{"compound": "Ba3PTe", "space_group": "P21/m, No. 11", "method": "ML-r2SCAN+rVV10", "resistivity × MFP, worst axis [×10⁻¹⁶ Ω m²]": 491}
{"compound": "Hf3AgC", "space_group": "C2/m, No. 12", "method": "ML-r²SCAN", "resistivity × MFP, worst axis [×10⁻¹⁶ Ω m²]": 34.6}
{"compound": "Zr5Pt4Zn", "space_group": "P4/mmm, No. 123", "method": "ML-r²SCAN", "resistivity × MFP, worst axis [×10⁻¹⁶ Ω m²]": 23.9}
{"compound": "MnRh4Au", "space_group": "Pmmm, No. 47", "method": "ML-r²SCAN", "resistivity × MFP, worst axis [×10⁻¹⁶ Ω m²]": 15.2}
{"compound": "Zr5Ni2Fe4", "space_group": "Pbam, No. 55", "method": "ML-r²SCAN", "resistivity × MFP, worst axis [×10⁻¹⁶ Ω m²]": 36.9}
{"compound": "Ba2MnPd3V4", "space_group": "P-4m2, No. 115", "method": "ML-r²SCAN", "resistivity × MFP, worst axis [×10⁻¹⁶ Ω m²]": 78}
{"compound": "PtRh2Al3", "space_group": "P4/mmm, No. 123", "method": "ML-r²SCAN", "resistivity × MFP, worst axis [×10⁻¹⁶ Ω m²]": 16.8}
{"compound": "YCaIn", "space_group": "Pnma", "method": "ML-r²SCAN", "resistivity × MFP, worst axis [×10⁻¹⁶ Ω m²]": 245}
{"compound": "Mg2Ga4Ge", "space_group": "I4/mmm, No. 139", "method": "ML-r²SCAN", "resistivity × MFP, worst axis [×10⁻¹⁶ Ω m²]": 26.6}
{"compound": "Sc21Ti7Cr7Si3C28", "space_group": "Immm, No. 71", "method": "ML-r²SCAN", "resistivity × MFP, worst axis [×10⁻¹⁶ Ω m²]": 147}
{"compound": "TiAu3S2", "space_group": "P63/mmc, No. 194", "method": "ML-r²SCAN", "resistivity × MFP, worst axis [×10⁻¹⁶ Ω m²]": 57}
{"compound": "RbKW2O6", "space_group": "P4/nmm", "method": "ML-r²SCAN", "resistivity × MFP, worst axis [×10⁻¹⁶ Ω m²]": 55}
{"compound": "Mn4FeB5", "space_group": "Pnma", "method": "ML-r²SCAN", "resistivity × MFP, worst axis [×10⁻¹⁶ Ω m²]": 26.9}
{"compound": "La2Ni4AuSb3", "space_group": "P-4m2", "method": "ML-r²SCAN", "resistivity × MFP, worst axis [×10⁻¹⁶ Ω m²]": 44.4}
{"compound": "NdRh2Pd3", "space_group": "Cmmm, No. 65", "method": "ML-r²SCAN", "resistivity × MFP, worst axis [×10⁻¹⁶ Ω m²]": 12.8}
{"compound": "Y5Ag2In", "space_group": "I4/mcm, No. 140", "method": "ML-r2SCAN+rVV10", "resistivity × MFP, worst axis [×10⁻¹⁶ Ω m²]": 29.4}
{"compound": "SiPdTe4", "space_group": "Cmmm, No. 65", "method": "ML-r2SCAN+rVV10", "resistivity × MFP, worst axis [×10⁻¹⁶ Ω m²]": 49.8}
{"compound": "Ca2PdCo2", "space_group": "P4/mbm, No. 127", "method": "ML-r²SCAN", "resistivity × MFP, worst axis [×10⁻¹⁶ Ω m²]": 65}
{"compound": "Ba3Pt7Ag2", "space_group": "R-3m, No. 166", "method": "ML-r²SCAN", "resistivity × MFP, worst axis [×10⁻¹⁶ Ω m²]": 44.1}
{"compound": "Rh4AlSb", "space_group": "Cmcm, No. 63", "method": "ML-r²SCAN", "resistivity × MFP, worst axis [×10⁻¹⁶ Ω m²]": 24.8}
{"compound": "HfCu2Al5", "space_group": "I4/mmm, No. 139", "method": "ML-r²SCAN", "resistivity × MFP, worst axis [×10⁻¹⁶ Ω m²]": 24.5}
{"compound": "Ti2GaAl5", "space_group": "Pbam", "method": "ML-r²SCAN", "resistivity × MFP, worst axis [×10⁻¹⁶ Ω m²]": 11.5}
{"compound": "NdPd2Ni9", "space_group": "R-3m, No. 166", "method": "ML-r²SCAN", "resistivity × MFP, worst axis [×10⁻¹⁶ Ω m²]": 14.8}
{"compound": "TaCoNb2", "space_group": "Amm2, No. 38", "method": "ML-r²SCAN", "resistivity × MFP, worst axis [×10⁻¹⁶ Ω m²]": 19.5}